Surrogate-model predictions

monoclinic SrAl4O7 (001)/cubic RbCaF3 (110) was studied in ML-estimated r²SCAN+rVV10, where its work of separation equals 1.97 J/m².